A fitted model's guesses for real and hypothetical materials (not simulated directly)

Within ML-r2SCAN+rVV10, an Au(111)/M′-fergusonite-structured YTaO4(010) stack (remark: this method failed a lab check) is found to have a Young's contact angle of 125 °.
Within ML-r2SCAN+rVV10, a Zn(0001)/TiSi2(001) (C54 type) stack (remark: this method failed a lab check) is found to have a Young's contact angle of 0 °.
Within ML-r2SCAN+rVV10, a Hf(0001)/Fe2P-structured Pd2Si(10−11) stack (remark: this method failed a lab check) is found to have a Young's contact angle of 41 °.
Within ML-r2SCAN+rVV10, CuAu(101) on HfC(001) (rock salt structure) (remark: this method failed a lab check) is found to have a Young's contact angle of 55 °.
Within ML-r2SCAN+rVV10, a Pt(001)/Mo-terminated A15-structured Mo3Si(001) stack (remark: this method failed a lab check) is found to have a Young's contact angle of 14 °.
a TiN(001)/berlinite-structured GaPO4(01−12) stack was studied in ML-r2SCAN+rVV10 (remark: this method failed a lab check), where its Young's contact angle equals 109 °.
Within ML-r2SCAN+rVV10, a CuAu(101)/spinel-structured MgAl2O4(001) stack (remark: this method failed a lab check) is found to have a Young's contact angle of 119 °.
Within ML-r2SCAN+rVV10, a Ca(111)/Zr-terminated orthorhombic perovskite-structured CaZrO3(010) stack (remark: this method failed a lab check) is found to have a Young's contact angle of 0 °.
Within ML-r2SCAN+rVV10, a Ga(010)/Mo-terminated A15-structured Mo3Si(001) stack (remark: this method failed a lab check) is found to have a Young's contact angle of 3 °.
Within ML-r2SCAN+rVV10, a Pt(001)/TaN(001) (rock salt type) stack (remark: this method failed a lab check) is found to have a Young's contact angle of 35 °.
Within ML-r2SCAN+rVV10, a TiN(001)/monazite-structured LaPO4(010) stack (remark: this method failed a lab check) is found to have a Young's contact angle of 128 °.
Within ML-r2SCAN+rVV10, an Ag(001)/orthorhombic perovskite-structured NaTaO3(120) stack (remark: this method failed a lab check) is found to have a Young's contact angle of 127 °.
a Na(110)/delafossite-structured PtCoO2(01−12) stack was studied in ML-r2SCAN+rVV10 (remark: this method failed a lab check), where its Young's contact angle equals 0 °.
Within ML-r2SCAN+rVV10, an Au(001)/rock salt-structured ScN(001) stack (remark: this method failed a lab check) is found to have a Young's contact angle of 92 °.
Within ML-r2SCAN+rVV10, an In(101)/Si-terminated caesium chloride-structured RuSi(111) stack (remark: this method failed a lab check) is found to have a Young's contact angle of 0 °.
a Pt3Sn(111)/Ru-terminated caesium chloride-structured RuSi(111) stack was studied in ML-r2SCAN+rVV10 (remark: this method failed a lab check), where its Young's contact angle equals 23 °.
a Mo(110)/rock salt-structured NaF(110) stack was studied in ML-r2SCAN+rVV10 (remark: this method failed a lab check), where its Young's contact angle equals 141 °.
a NiAl(110)/sinoite-structured Si2N2O(110) stack was studied in ML-r2SCAN+rVV10 (remark: this method failed a lab check), where its Young's contact angle equals 99 °.
Within ML-r2SCAN+rVV10, CuZn(110) on NbN(110) (rock salt structure) (remark: this method failed a lab check) is found to have a Young's contact angle of 49 °.
a CuPd(110)/MnP-structured PtSi(111) stack was studied in ML-r2SCAN+rVV10 (remark: this method failed a lab check), where its Young's contact angle equals 52 °.
Within ML-r2SCAN+rVV10, a Mo(110)/orthorhombic perovskite-structured CaTiO3(001) stack (remark: this method failed a lab check) is found to have a Young's contact angle of 114 °.
Within ML-r2SCAN+rVV10, an Au(111)/rhombohedral oxyfluoride-structured YOF(0001) stack (remark: this method failed a lab check) is found to have a Young's contact angle of 129 °.
Within ML-r2SCAN+rVV10, a Zn(0001)/wolframite-structured MgWO4(−111) stack (remark: this method failed a lab check) is found to have a Young's contact angle of 108 °.
a Pt3Sn(111)/spinel-structured ZnAl2O4(001) stack was studied in ML-r2SCAN+rVV10 (remark: this method failed a lab check), where its Young's contact angle equals 117 °.
Within ML-r2SCAN+rVV10, Cu(111) on Sr-ended SrMoO3(001) (cubic perovskite structure) (remark: this method failed a lab check) is found to have a Young's contact angle of 108 °.
Within ML-r2SCAN+rVV10, Au(001) on CaZrO3(001) (orthorhombic perovskite structure) (remark: this method failed a lab check) is found to have a Young's contact angle of 110 °.
Os(0001) on B-ended TaB2(0001) (aluminium diboride structure) was studied in ML-r2SCAN+rVV10 (remark: this method failed a lab check), where its Young's contact angle equals 79 °.
Within ML-r2SCAN+rVV10, Sn(100) on PbF2(111) (fluorite structure) (remark: this method failed a lab check) is found to have a Young's contact angle of 112 °.
an Al(111)/ilmenite-structured MgTiO3(10−14) stack was studied in ML-r2SCAN+rVV10 (remark: this method failed a lab check), where its Young's contact angle equals 92 °.
Within ML-r2SCAN+rVV10, Ce(001) on BaSO4(001) (baryte structure) (remark: this method failed a lab check) is found to have a Young's contact angle of 122 °.
Within ML-r2SCAN+rVV10, V(110) on VN(001) (rock salt structure) (remark: this method failed a lab check) is found to have a Young's contact angle of 76 °.
Os(0001) on Mo-ended MoC(0001) (tungsten carbide structure) was studied in ML-r2SCAN+rVV10 (remark: this method failed a lab check), where its Young's contact angle equals 53 °.